Approximate values from a learned model for real and hypothetical materials (not calculations)

When Mg3Bi2Te in #12 is calculated with ML-r²SCAN+rVV10, the minimum unscreened plasma frequency is 0.78 eV.
We ran ML-r²SCAN+U on Cr2(PO4)3 in #167 and found that its minimum unscreened plasma frequency is 0.65 eV.